Task: estimate the ML-r2SCAN meta-GGA result for the (01-12) surface of SrLa4Ti4O15 in P-3c1.
Answer: γ_surf 1.14 J m⁻²